Rough figures, taken from calculations and perturbed at random.

In approximate r²SCAN+rVV10 with HSE06 band edges, the band offset CBM(InSe) − CBM(MoSi2N4) associated with an InSe/MoSi2N4 van der Waals heterostructure is about 0.03 eV.
This section concerns a SnS2/W0.75Mo0.25Te2 van der Waals heterostructure (remark: unreliable, as it has next to no gap), whose band offset CBM(SnS2) − CBM(Mo0.25W0.75Te2) in approximate r²SCAN+rVV10 with HSE06 band edges is about -1.04 eV.
The value we adopt for the approximate r²SCAN+rVV10 with HSE06 band edges band offset CBM(GaS) − CBM(SnSb2Te4) of a GaS/SnSb2Te4 van der Waals heterostructure is 0.94 eV.
Modelling WSi2N4 on Mo0.5W0.5Te2 with approximate r²SCAN+rVV10 with HSE06 band edges, one finds that the band offset CBM(WSi2N4) − CBM(Mo0.5W0.5Te2) is about 0.9 eV.
Approximate r²SCAN+rVV10 with HSE06 band edges | MgAl2S4 on ZrSe3 | band offset CBM(MgAl2S4) − CBM(ZrSe3) | about 1.96 eV
Entry for a HfSSe/WTeS van der Waals heterostructure: approximate r²SCAN+rVV10 with HSE06 band edges band offset CBM(HfSSe) − CBM(WTeS) = -0.2 eV.
Going by approximate r²SCAN+rVV10 with HSE06 band edges, the band offset CBM(GaS) − CBM(InSe) for a GaS/InSe van der Waals heterostructure should be about 0.70 eV.
Within the approximate r²SCAN+rVV10 with HSE06 band edges approximation, the band offset CBM(GeS) − CBM(GaS) for a GeS/GaS van der Waals heterostructure takes the value about 0.6 eV.
Note that the approximate r²SCAN+rVV10 with HSE06 band edges band offset CBM(WS2) − CBM(Cu2WS4) for a WS2/Cu2WS4 van der Waals heterostructure is about -0.11 eV.
Based on approximate r²SCAN+rVV10 with HSE06 band edges, the band offset CBM(GeS) − CBM(MoS2) for a GeS/MoS2 van der Waals heterostructure is estimated at about 0.94 eV.
The approximate r²SCAN+rVV10 with HSE06 band edges prediction for the band offset CBM(antimonene) − CBM(WS2) of an antimonene/WS2 van der Waals heterostructure is 0.3 eV.
For the band offset CBM(InSe) − CBM(GeBi2Te4) for an InSe/GeBi2Te4 van der Waals heterostructure, the approximate r²SCAN+rVV10 with HSE06 band edges value is about 0.88 eV.
If you need the band offset CBM(GeH) − CBM(PbI2) for GeH on PbI2, approximate r²SCAN+rVV10 with HSE06 band edges gives about 1.14 eV.
For reference, the approximate r²SCAN+rVV10 with HSE06 band edges band offset CBM(HfS3) − CBM(WSi2N4) for a HfS3/WSi2N4 van der Waals heterostructure is about -1.41 eV.
With approximate r²SCAN+rVV10 with HSE06 band edges, the band offset CBM(SbI3) − CBM(ZrS2) for a SbI3/ZrS2 van der Waals heterostructure is about 1.1 eV.
The value we adopt for the approximate r²SCAN+rVV10 with HSE06 band edges band offset CBM(LaOBr) − CBM(HfS2) of a LaOBr/HfS2 van der Waals heterostructure is about 2.5 eV.
For reference, the approximate r²SCAN+rVV10 with HSE06 band edges band offset CBM(HfNBr) − CBM(GaGeTe) for a HfNBr/GaGeTe van der Waals heterostructure is -0.24 eV.
The approximate r²SCAN+rVV10 with HSE06 band edges functional places the band offset CBM(LaOBr) − CBM(Mo0.75W0.25Te2) for a LaOBr/W0.25Mo0.75Te2 van der Waals heterostructure at about 1.0 eV.
